Machine-learning estimates, not calculations

Formula  Theory  Work of separation [J/m²]
film of cubic Fe3O4(111) on CsCl-type HoHg(110)  ML-estimated r2SCAN+rVV10  2.95